| crystal | method | remark | result |
|---|---|---|---|
| Fm-3m BaF2(111) on P63/mmc SrCuAs(11-20), fit 2 | ML-r2SCAN+rVV10 with HSE06 band edges | - | valence band offset E_v(BaF2) − E_v(SrCuAs) -6.6 eV |
| trigonal HfS2(0001)/cubic CoCr2O4(110) interface | ML-r2SCAN+rVV10 with HSE06 band edges | - | valence band offset E_v(HfS2) − E_v(CoCr2O4) 0.2 eV |
| Immm RbO(011) on Pm-3m KMgF3(110) | ML-r2SCAN+rVV10 with HSE06 band edges | - | valence band offset E_v(RbO) − E_v(KMgF3) 6.7 eV |
| tetragonal CaO2(001)/tetragonal RbN3(101) interface, fit 2 | ML-r2SCAN+rVV10 with HSE06 band edges | - | valence band offset E_v(CaO2) − E_v(RbN3) -0.1 eV |
| Fm-3m BaO(100) on F-43m BeS(100) | ML-r2SCAN+rVV10 with HSE06 band edges | - | valence band offset E_v(BaO) − E_v(BeS) -0.5 eV |
| I4/mmm Dy2O2Te(101) on I4/mmm Ca4P2O(001) | ML-r2SCAN+rVV10 with HSE06 band edges | 4f levels left out | valence band offset E_v(Dy2O2Te) − E_v(Ca4P2O) -0.2 eV |
| P-3m1 SrMg2As2(0001) on Cmc21 Sr2Nb2O7(010) | ML-r2SCAN+rVV10 with HSE06 band edges | - | valence band offset E_v(SrMg2As2) − E_v(Sr2Nb2O7) 3.8 eV |
| cubic BaO(100)/rhombohedral RbTmO2(0001) interface, fit 2 | ML-r2SCAN+rVV10 with HSE06 band edges | 4f levels left out | valence band offset E_v(BaO) − E_v(RbTmO2) -1.9 eV |
| orthorhombic BaGeO3(001)/cubic GaAs(100) interface | ML-r2SCAN+rVV10 with HSE06 band edges | - | valence band offset E_v(BaGeO3) − E_v(GaAs) -3.9 eV |
| orthorhombic RbO(001)/tetragonal BaAl2Te4(100) interface | ML-r2SCAN+rVV10 with HSE06 band edges | - | valence band offset E_v(RbO) − E_v(BaAl2Te4) 1.4 eV |
| orthorhombic CrSBr(001)/rhombohedral Sb2Te3(0001) interface | ML-r2SCAN+rVV10 with HSE06 band edges | - | valence band offset E_v(CrSBr) − E_v(Sb2Te3) -1.7 eV |
| cubic PbS(110)/tetragonal InGaSb2(112) [zincblende (110)] interface | ML-r2SCAN+rVV10 with HSE06 band edges | - | valence band offset E_v(PbS) − E_v(InGaSb2) -0.7 eV |
| F-43m ZnSe(110) on P21/c LaVO4(001) | ML-r2SCAN+rVV10 with HSE06 band edges | - | valence band offset E_v(ZnSe) − E_v(LaVO4) 3.1 eV |
| trigonal MgBr2(0001)/cubic SnTe(110) interface | ML-r2SCAN+rVV10 with HSE06 band edges | - | valence band offset E_v(MgBr2) − E_v(SnTe) -3.7 eV |
| rock-salt NaI(100)/orthorhombic Li2PdO2(001) interface | ML-r2SCAN+rVV10 with HSE06 band edges | - | valence band offset E_v(NaI) − E_v(Li2PdO2) -0.6 eV |
| cubic BaS(100)/orthorhombic SrV2O6(001) interface | ML-r2SCAN+rVV10 with HSE06 band edges | - | valence band offset E_v(BaS) − E_v(SrV2O6) 2.5 eV |